At the ML-r2SCAN level, Sc2Ag2TeSe2S in P21 (remark: without LO-TO splitting) shows a highest optical phonon frequency at Γ of 294 cm⁻¹.